Output of a DFT surrogate for real and hypothetical materials (not simulated directly).

Task: estimate the ML-r2SCAN+rVV10 with HSE06 band edges result for Co(0001) on La2O3(0001) (A-type sesquioxide structure).
Answer: electron Schottky barrier 1.95 eV

Q: What does ML-r2SCAN+rVV10 with HSE06 band edges give for Ag(111) bonded to rutile-structured GeO2(110)?
A: The electron Schottky barrier is 0.35 eV.

Task: estimate the ML-r2SCAN+rVV10 with HSE06 band edges result for Be(0001) bonded to LaAlO3(10−14).
Answer: electron Schottky barrier 1.48 eV

Task: estimate the ML-r2SCAN+rVV10 with HSE06 band edges result for Tl(0001) on Hf-ended SrHfO3(101) (orthorhombic perovskite structure).
Answer: electron Schottky barrier 2.36 eV

Task: estimate the ML-r2SCAN+rVV10 with HSE06 band edges result for Li(110) bonded to LiAlO2(100).
Answer: electron Schottky barrier 1.03 eV

Task: estimate the ML-r2SCAN+rVV10 with HSE06 band edges result for Co(0001) on HfO2(110) (polar orthorhombic hafnia structure).
Answer: electron Schottky barrier 2.76 eV

Task: estimate the ML-r2SCAN+rVV10 with HSE06 band edges result for Cu(001) on MgAl2O4(001) (spinel structure).
Answer: electron Schottky barrier 3.08 eV

Q: What does ML-r2SCAN+rVV10 with HSE06 band edges give for Pt3Sn(111) bonded to MgCO3(10−14)?
A: The electron Schottky barrier is 3.33 eV.

Q: What does ML-r2SCAN+rVV10 with HSE06 band edges give for Zn(0001) bonded to NaCl(001)?
A: The electron Schottky barrier is 3.07 eV.

Q: What does ML-r2SCAN+rVV10 with HSE06 band edges give for Cu3Au(111) bonded to LaScO3(001)?
A: The electron Schottky barrier is 2.68 eV.

Task: estimate the ML-r2SCAN+rVV10 with HSE06 band edges result for Sb(0001) bonded to AlF3(10−10).
Answer: electron Schottky barrier 2.19 eV

Task: estimate the ML-r2SCAN+rVV10 with HSE06 band edges result for Ir(001) on PbF2(110) (fluorite structure).
Answer: electron Schottky barrier 2.92 eV

Task: estimate the ML-r2SCAN+rVV10 with HSE06 band edges result for Al3Sc(111) bonded to LaScO3(010).
Answer: electron Schottky barrier 2.31 eV

Q: What does ML-r2SCAN+rVV10 with HSE06 band edges give for Ru(0001) on BeAl2O4(101) (olivine structure)?
A: The electron Schottky barrier is 4.71 eV.

Q: What does ML-r2SCAN+rVV10 with HSE06 band edges give for Co(0001) bonded to ThO2(110)?
A: The electron Schottky barrier is 2.95 eV.

Task: estimate the ML-r2SCAN+rVV10 with HSE06 band edges result for Al3Sc(111) on LaAlO3(10−14) (rhombohedral perovskite structure).
Answer: electron Schottky barrier 1.11 eV